Calculated results with some random noise added

With approximate HSE06, we obtain for the 1NN complex of the Cu interstitial with B at a site normally held by Si in alpha-quartz SiO2 in P3221 (remark: the host may rearrange around B_Si–Cu_i(-2); the host may rearrange around Cu_i(-1)) a Fermi-level-dependent binding energy at the conduction band's bottom of -0.38 eV.
Calculations on an empty Si lattice site immediately neighbouring one C atom in place of a host Si atom in diamond cubic Si in Fd-3m with approximate HSE06 yield a binding energy (positive if they attract) (Fermi level at the valence band's top) of 0.09 eV.
Calculations on the O_C-F_i complex in 4H-SiC in P63mc with approximate HSE06 yield a neutral-state association energy of 4.6 eV.
Calculations on Hf at an In site paired with a F atom at an interstitial site in crystalline InGaZnO4, with Ga and Zn ordered in rows with approximate HSE06 (remark: Hf_In–F_i can rearrange into a lower defect; F_i can rearrange into a lower defect) yield a binding energy, neutral complex from neutral partners of 1.99 eV.